Predictions of a model fitted to DFT (not calculations):

Task: estimate the ML-r2SCAN with HSE06 band edges result for S on Co's site in KCoNp2S4 in Cmcm (in the growth that favours it most) (remark: further charges may be stable).
Answer: formation energy with Fermi level in mid gap 1.54 eV

Q: What does ML-r2SCAN give for the MgCa2O3 (01-12) surface in P-3m1?
A: The ionization potential is 4.35 eV.

Q: What does ML-r2SCAN give for ErCuGe in P6_3mc?
A: The formation energy is -0.76 eV/atom.

Q: What does ML-r2SCAN+rVV10 give for Ba3Sc2PdSe7 in C2/c (absolute temperature 300 K)?
A: The isotopically pure lattice thermal conductivity is 0.98 W/(m K).

Task: estimate the ML-r2SCAN+rVV10 result for Ag2MgGeS4 in Cmcm.
Answer: predicted band gap 1.28 eV

Task: estimate the ML-r2SCAN result for the CeRuN2 (110) surface in P4_1.
Answer: surface energy 1.39 J/m2

Task: estimate the ML-r2SCAN result for Sn3TeAuO7 in Pca2_1 (remark: without LO-TO splitting).
Answer: highest zone-center phonon 701 cm-1

Task: estimate the ML-r2SCAN+rVV10 result for a TaB2(0001)/LiO(0001) junction (remark: this method failed a lab check).
Answer: work of separation 5.04 J/m²